compound, space group, system, functional, remark, result
AuGa on InAlAs2(001), -, -, ML-r²SCAN with HSE06 band edges, this method failed a lab check, barrier height ΦBn 0.68 eV
MnFeRu4Au2, "P4/mmm, No. 123", -, ML-r2SCAN, -, predicted bandgap 0.00 eV
Li3BiO3, "R-3, No. 148", -, ML-HSE06, -, predicted bandgap 3.74 eV
YTiZn2, "P4/mmm, No. 123", (110) facet, an ML model of the study of adsorption in HSE06+D4 (starting from r²SCAN's structures), -, E_ads of OH (HSE06+D4) -2.39 eV
melt-quenched amorphous Cu36Mg25Mo39, -, -, ML-r2SCAN, a learned potential made the glass; the modulus is about 15% above a fully relaxed glass's, tensile modulus 99 GPa
SrAl4Se7, "Pmn21, No. 31", -, ML-r²SCAN+rVV10, -, shear modulus μ 15.3 GPa
amorphous SiO2/HfO2 with an oxide layer of 75% Ce and 25% Ge, -, -, ML-r2SCAN, a learned potential made the glass; this method failed a lab check; the HfO2 is largely crystalline, Vth shift -0.467 V
LiSiPS, "Pca21, No. 29", -, ML-HSE06, -, predicted bandgap 3.20 eV
Sr2Pb, "P-62m, No. 189", -, ML-r2SCAN, -, bulk resistivity at room temperature 105 μΩ-cm
Si0.8125Ge0.1875/Si0.75Ge0.25 on Si0.375Ge0.625(001), -, -, ML-HSE06+SOC, this method failed a lab check, barrier height for holes going from the first layer to the second layer -0.02 eV
"glassy LaAlOxNy (La:Al = 98:2, O:N = 38:62)", -, -, ML-r²SCAN with HSE06's shift, a learned potential made the glass; this method failed a lab check, predicted Tauc-plot optical bandgap 2.53 eV
Hf2Ga3/BAs(110) Schottky junction, -, -, ML-r2SCAN, -, interfacial energy σ 1.04 J/m^2
Ag4TeWO6, "P212121, No. 19", "Ag vacancy migration, ion charge: 1, path: the easiest", ML-r²SCAN on a learned potential's paths, -, activation barrier for hopping 0.22 eV
Mg6Si4C4O7, "P-3m1, No. 164", -, ML-HSE06, -, electronic part of the relative permittivity (εel) 4.10
Cs2PbCl6(110)/TeO2(100) interface, -, -, ML-r²SCAN+rVV10, this method failed a lab check, work of interfacial separation 0.21 J/m^2
trigonal GeO2(10-10) on a RbLuS2(0001) substrate, -, -, ML-r²SCAN+rVV10 with HSE06 band edges, -, barrier height for holes going from the film to the substrate -4.24 eV
amorphous Al75Si25 oxynitride with 43% N, -, -, ML-r²SCAN with HSE06's shift, a learned potential made the glass; this method failed a lab check, predicted Tauc-plot optical bandgap 4.76 eV
"glassy SiAlOxNy (Si:Al = 82:18, O:N = 70:30)", -, -, ML-r2SCAN, a learned potential made the glass, predicted bandgap with tail states 3.89 eV
"junction between In0.1875Al0.125Ga0.6875P and In0.375Al0.25Ga0.375P, strained to AlAs (110)", -, -, ML-HSE06+SOC, this method failed a lab check, barrier height for holes going from the first layer to the second layer 0.13 eV
SrBe2As2, "Pnma, No. 62", -, ML-r²SCAN+rVV10, -, K0 69 GPa
amorphous Ge37Ga5Te58, -, -, ML-r²SCAN+rVV10, a learned potential made the glass, density (d) 5.45 g/cm³
NiZn2Al4, "Cmmm, No. 65", -, ML-r2SCAN, -, plasma energy ħω_p 6.36 eV
CrO2(110)/LaFeO3(100) interface, -, -, ML-r²SCAN+rVV10, this method failed a lab check, work of interfacial separation 2.20 J/m^2
Zr6Al4Ag2As2Rh, "P4/nmm, No. 129", -, ML-r2SCAN, -, predicted bandgap 0.00 eV